Surrogate-model predictions

Compound & Method & Remark & Work of separation [J/m²] \\
\hline
Cs2PtCl6 (100) covered by ScNi2 (110) & ML-r2SCAN+rVV10 & this method failed a lab check: work of separation & 0.58 \\
BaCO$_3$(001) covered by CoSi$_2$(110) & ML-r2SCAN+rVV10 & this method failed a lab check: work of separation & 0.42 \\
hexagonal Si$_3$N$_4$(10$\bar{1}$0) covered by Pd$_4$Se(110) & ML-r2SCAN+rVV10 & this method failed a lab check: work of separation & 2.86 \\
BaGeF$_6$(10$\bar{1}$0) covered by Li(100) & ML-r2SCAN+rVV10 & this method failed a lab check: work of separation & 0.86 \\
Co(0001)/B-terminated W$_2$B(001) & ML-r2SCAN+rVV10 & this method has passed no lab check, and failed one on pairs that react & 4.65 \\
Pm-3m Pd3Sn(100) on I4/mmm In(110) & ML-r2SCAN+rVV10 & - & 3.11 \\
NiSb$_2$(010) covered by NbB(010) & ML-r2SCAN+rVV10 & - & 2.9 \\
MnAs(10$\bar{1}$0) covered by ScS(100) & ML-r2SCAN+rVV10 & - & 1.01 \\
Zn(0001)/NiGe(111) & ML-r2SCAN+rVV10 & this method has passed no lab check, and failed one on pairs that react & 1.38 \\
P63/mmc Tm(10-11) on P63/mmc MnTe(0001) & ML-r2SCAN+rVV10 & this method failed a lab check: work of separation & 1.92 \\
BaF$_2$(110) covered by TiAlN$_2$(110) [rock salt (100)] & ML-r2SCAN+rVV10 & this method failed a lab check: work of separation & 0.83 \\
W(110)/Y-terminated YB$_2$(0001) & ML-r2SCAN+rVV10 & this method has passed no lab check, and failed one on pairs that react & 3.33 \\
Sr(0001) covered by TiW(111) [bcc (111)] & ML-r2SCAN+rVV10 & - & 2.45 \\
Al(100) covered by SrPd$_5$(0001) & ML-r2SCAN+rVV10 & - & 4.69 \\
Sb$_2$Te$_3$(0001) covered by Hf(0001) & ML-r2SCAN+rVV10 & this method failed a lab check: work of separation & 1.85 \\
LuMg(100) covered by WP$_2$(010) & ML-r2SCAN+rVV10 & - & 3.91 \\
ZrSi(010) covered by NbO(100) & ML-r2SCAN+rVV10 & - & 3.6 \\
NaCl(100) covered by Rh(111) & ML-r2SCAN+rVV10 & this method failed a lab check: work of separation & 0.55 \\
Ni$_3$Sn$_4$(100) covered by Gd$_2$BiO$_2$(001) & ML-r2SCAN+rVV10 & - & 2.32 \\
Cu$_2$ZnSiS$_4$(010) covered by Cu$_2$HgSiTe$_4$(103) & ML-r2SCAN+rVV10 & - & 0.35 \\
TiN(100) covered by Ti$_9$Se$_2$(010) & ML-r2SCAN+rVV10 & - & 1.95 \\
rhombohedral LaAlO$_3$(01$\bar{1}$2) covered by tetragonal YSi$_2$(001) & ML-r2SCAN+rVV10 & this method failed a lab check: work of separation & 1.64 \\
P63/mmc Cd(10-11) on C2/m TaSb2(001) & ML-r2SCAN+rVV10 & - & 1.93 \\
ZnSnF$_6$(01$\bar{1}$2) covered by MgPdF$_6$(01$\bar{1}$2) & ML-r2SCAN+rVV10 & - & 1.09 \\
ScGe$_2$(010) covered by Nb$_3$Si$_2$(111) & ML-r2SCAN+rVV10 & - & 3.36 \\
BaTe$_2$(112) covered by Pb(110) & ML-r2SCAN+rVV10 & this method failed a lab check: work of separation & 0.57 \\
MgTe(10$\bar{1}$0) covered by V$_6$Si$_5$(010) & ML-r2SCAN+rVV10 & this method failed a lab check: work of separation & 1.3 \\
SnS$_2$(0001) covered by RbN$_3$(100) & ML-r2SCAN+rVV10 & - & 0.26 \\
SnO$_2$(100) covered by Na$_2$Se(110) & ML-r2SCAN+rVV10 & - & 0.96 \\
TlErS$_2$(0001) covered by Ta$_2$C(0001) & ML-r2SCAN+rVV10 & this method failed a lab check: work of separation & 1.15 \\
Pa-3 PdSb2(111) on I4122 CdAs2(100) & ML-r2SCAN+rVV10 & this method failed a lab check: work of separation & 1.65 \\
ScAlN$_2$(110) [wurtzite (10-10)] covered by LiTl(110) & ML-r2SCAN+rVV10 & this method failed a lab check: work of separation & 1.68 \\